Estimates, from a fitted model

Near room temperature, the ML-estimated Debye temperature of Ta$_{2}$V$_{3.12}$Si$_{0.88}$ is 402 K.